Estimates for ideal, clean interfaces

crystal & theory & remark & work of separation W_sep [J/m2] \\
\hline
Ni3Se2 (01-12) (R32)/BiOI (001) (P4/nmm) interface & ML-r2SCAN+rVV10 & this method failed a lab check: work of separation & 0.23 \\
Ba2Bi2O5 (011) (P21/c)/AgInO2 (11-20) (R-3m) interface & ML-r2SCAN+rVV10 & - & 1.21 \\